In4Sn3O12 [P1], interstitial H, in the growth that favours it most | ML-r²SCAN with HSE06 band edges (remark: further charges may be stable) | formation energy (E_F = E_g/2) -0.79 eV